ML estimates for materials that may not exist (not first-principles results)

We ran ML-r2SCAN on Pt3Pb in contact with AlAs(110) and found that its specific interfacial energy is -0.65 J m-2.
When tetragonal FePt6Ge [P4/mmm] is calculated with ML-r2SCAN, the bulk modulus K is 239 GPa.
When the (1 1 0) face of cubic Mn3Ru8Zr5 [Pm-3m] is calculated with an ML model of the study of adsorption in HSE06 (starting from r2SCAN's structures), the E_ads of OH (HSE06) is -1.54 eV.
When the (10-11) face of trigonal Li3Lu2ScP4Se2S18 [P3] (from the bulk band edges) is calculated with ML-r2SCAN+rVV10, the IP is 6.37 eV.
When Tl(0001) on Ti-ended Ti2SC(0001) (211 MAX structure) is calculated with ML-r2SCAN+rVV10 (remark: this method failed a lab check), the reversible work per unit area to separate the interface into two free surfaces is 2.44 J m-2.
We ran ML-r2SCAN on tetragonal Ba2BeWO6 [I4/m] and found that its estimated band gap is 3.21 eV.
We ran ML-r2SCAN with HSE06's shift on amorphous Mo51La39Y10 oxide (remark: a learned potential made the glass; this method failed a lab check) and found that its estimated Tauc optical gap is 4.24 eV.
We ran ML-r2SCAN with HSE06 band edges on a substitutional Cl impurity at the F site in orthorhombic BaF2 (barium fluoride) [Pnma] (optimal growth conditions for forming the defect) (remark: further charges may be stable) and found that its energy of defect formation with the Fermi level at the gap centre is 0.94 eV.
We ran ML-r2SCAN on the (0 1 0) face of orthorhombic Ti4C [Pmn21] and found that its E_surf is 2.23 J m-2.
We ran ML-r2SCAN+rVV10 with HSE06 band edges on a substitutional F impurity at the O site in cubic Ba3PON3 [P213] (optimal growth conditions for forming the defect) (remark: further charges may be stable) and found that its energy of defect formation with the Fermi level at the gap centre is 0.11 eV.
When Rb vacancy in Rb3TlNbO3F3 [I4mm] is calculated with an ML model of the study of a defect (r2SCAN+rVV10, against HSE06's band edges) (remark: further charges may be stable), the mid-gap defect formation energy in the most favourable chemical-potential limit is 0.18 eV.
We ran ML-r2SCAN on LaBiB2O6 [Imm2] and found that its electronic dielectric constant is 4.19.
When the (11-20) face of rhombohedral BaCaNI [R3m] is calculated with ML-r2SCAN+rVV10, the E_surf is 0.53 J m-2.
We ran ML-r2SCAN with hybrid band edges on Si3Ge covered by B0.6Ta0.4O1.9 (remark: a learned potential made the glass; this method failed a lab check) and found that its conduction band offset Ec(B0.6Ta0.4O1.9) − Ec(Si3Ge) is 1.24 eV.
We ran ML-r2SCAN with HSE06 band edges on interstitial Tc in Sb2Tc2O5(TcO3)2 [P21/c] (remark: further charges may be stable) and found that its acceptor level (0/−1) above Ev is 1.51 eV.
We ran ML-HSE06 with spin–orbit coupling on Al0.1875Ga0.8125N/In0.1875Ga0.8125N on AlN(0001) (remark: this method failed a lab check) and found that its conduction band offset Ec(In0.1875Ga0.8125N) − Ec(Al0.1875Ga0.8125N) is -0.81 eV.
When orthorhombic Sc5TaRu6 [Cmmm] is calculated with ML-r2SCAN, the G-modulus is 75 GPa.
We ran ML-r2SCAN on monoclinic Ba8Zn10Ni7IrAu2 [P2/c] and found that its ħω_p is 2.20 eV.
When hexagonal CdS(11-20) contacted by CuTe(001) is calculated with ML-r2SCAN+rVV10 with HSE06 band edges (remark: this method failed a lab check), the Schottky barrier Φn is 0.59 eV.
We ran ML-r2SCAN on tetragonal TiV3Pd12 [P4/mmm] and found that its E_form is -0.36 eV/atom.
We ran ML-r2SCAN+rVV10 with HSE06 band edges on the ML GeSe/Nb(110) interface (remark: this method failed a lab check) and found that its Schottky barrier Φn is 0.99 eV.
When rhombohedral Mn3Sc4O9 [R-3m] is calculated with ML-r2SCAN0 (remark: without LO-TO splitting), the highest phonon wavenumber at q = 0 (without LO–TO splitting) is 675 cm-1.
We ran ML-HSE06 on a-Si–Ga–O–N (27.3 at.% Si, 8.2 at.% Ga, 60 at.% O and 4.5 at.% N) (remark: a learned potential made the glass) and found that its estimated band gap including tail states is 4.81 eV.
We ran ML-HSE06 with spin–orbit coupling on the MgS/Hg0.6875Cd0.1875Mg0.125S0.875Se0.125 heterojunction grown on GaAs(110) (remark: this method failed a lab check) and found that its conduction band offset Ec(Hg0.6875Cd0.1875Mg0.125S0.875Se0.125) − Ec(MgS) is -1.58 eV.
When the Ti_Mg–Mg_Ti double antisite in rhombohedral MgTiO3 (magnesium titanate) [R-3] (charge: 0) is calculated with ML-r2SCAN, the close anti-site pair energy is 1.50 eV.
We ran ML-r2SCAN+rVV10 with HSE06 band edges on HgI2(001) contacted by Rh2P(100) (remark: this method failed a lab check) and found that its Schottky barrier Φn is 0.11 eV.
When cubic La8Cu7CoO24 [Pm-3m] is calculated with ML-r2SCAN+U, the bulk modulus K is 184 GPa.
When BaSe(100) contacted by Nb5N6(0001), coincidence cell 2 is calculated with ML-r2SCAN+rVV10 with HSE06 band edges (remark: this method failed a lab check), the Schottky barrier Φn is 0.06 eV.
When GeBF5 [P1] is calculated with ML-r2SCAN and r2SCAN+rVV10, the εs is 8.1.
When the PbZrO3/BaSn0.75Ge0.25O3 heterojunction grown on AgTaO3(001) is calculated with an ML model of a dielectric-dependent hybrid with spin–orbit coupling (remark: this method failed a lab check), the valence band offset Ev(PbZrO3) − Ev(BaSn0.75Ge0.25O3) is 1.34 eV.
When the (0 0 1) face of monoclinic KTlSiSe3 [C2/m] is calculated with ML-r2SCAN, the E_surf is 0.13 J m-2.
When the (01-12) face of rhombohedral NaZrSe2 [R-3m] is calculated with ML-r2SCAN, the E_surf is 0.42 J m-2.